Estimated by a model fitted to DFT

surrogate r2SCAN+rVV10 predicts that TaSb2(10-1) (C2/m) deposited on LaZn5(11-21) (P6/mmm) has a work of separation of 1.62 J/m². surrogate r2SCAN+rVV10 gives Pb(111) on top of graphite-structured C(0001) (remark: this method failed its lab check) a work of separation of 0.36 J/m². surrogate r2SCAN+rVV10 predicts that B6O(01-12) (R-3m) deposited on SrCu2O2(100) (I4_1/amd) has a work of separation of 2.52 J/m². surrogate r2SCAN+rVV10 gives Fm-3m Pt(111) on P-3m1 Ag2F(10-10) a work of separation of 2 J/m². surrogate r2SCAN+rVV10 gives LaMg3(111) (Fm-3m) deposited on Ti5Al2C3(0001) (R-3m) a work of separation of 2.55 J/m². surrogate r2SCAN+rVV10 gives TbTe(100) (Fm-3m) deposited on NbGa3(001) (I4/mmm) a work of separation of 1.54 J/m². surrogate r2SCAN+rVV10 predicts that I41/amd WB(001) on P4132 Nb3Al2C(100) has a work of separation of 4.16 J/m². surrogate r2SCAN+rVV10 predicts that I4/m Ba2CaWO6(001) on Pbca PdSe2(001) has a work of separation of 0.66 J/m². surrogate r2SCAN+rVV10 gives P63/mmc Ru(10-11) on R-3m RbHoSe2(10-14) (remark: this method failed a lab check: work of separation) a work of separation of 1.56 J/m². surrogate r2SCAN+rVV10 gives Fm-3m NaF(100) on R-3m CuAlO2(01-12) a work of separation of 0.49 J/m². surrogate r2SCAN+rVV10 predicts that Sr2Nb5O9(001) (P4/mmm) deposited on LaZn(110) (Pm-3m) has a work of separation of 1.88 J/m². surrogate r2SCAN+rVV10 gives Ta2Se(001) (P4/nmm) deposited on La2BiO2(103) (I4/mmm) a work of separation of 0.65 J/m². surrogate r2SCAN+rVV10 predicts that Al(111) (Fm-3m) deposited on CuBS2(110) (I-42d) (remark: this method failed a lab check: work of separation) has a work of separation of 0.63 J/m². surrogate r2SCAN+rVV10 predicts that CoSi2(110) (Fm-3m) deposited on Ni2Ge(100) (Pnma) has a work of separation of 2.96 J/m². surrogate r2SCAN+rVV10 predicts that V3Si(110) (Pm-3n) deposited on Pd(100) (Fm-3m) has a work of separation of 4.96 J/m². surrogate r2SCAN+rVV10 gives Ba4As2O(101) (I4/mmm) deposited on BeSe(110) (F-43m) a work of separation of 0.43 J/m².